Estimates, from a fitted model

Columns: ML-estimated band gap [electron-volts]; ML-estimated enthalpy of formation [eV per atom]; ML-estimated high-frequency dielectric constant
ReOSe = 1.02 -0.93 14
Hg0.95Mg0.05S (space group P3221) = 2.04 -0.33 7.1
Tm₂FeC₂N₂O₅ = 2.59 -2.07 3.5
Ba₂Al₂Co₄O₁₁ = 1.42 -2.26 4.5
K₃VH₆O₇ = 4.08 -1.63 2.6
Ga₀.₇₈In₀.₂₂As₀.₁₇₃Sb₀.₈₂₇ = 0.54 -0.22 14
K2.76Fe2Ag0.24Te4 = 0.74 -0.69 6.2
Rb₂.₅Na₀.₅Ta₂BS₁₁ = 2.29 -0.98 4.7
NaDySe₂ = 3.04 -1.92 5.4
SrP₀.₉N₀.₁ = 1.05 -1.10 7.0
In₂Bi₃Te₇I = 0.63 -0.30 18
ErIn₃S₅.₉₄O₀.₀₆ = 1.31 -1.14 7.3
BaP₂NiO₇ = 4.33 -2.61 2.8
Y0.98Tb0.02TiO3 = 1.33 -3.59 4.3
Lu0.41Yb0.59VO4 = 3.66 -3.15 3.9
LiFe₂Rh₀.₉Ga₂.₁O₈ = 1.79 -1.87 4.7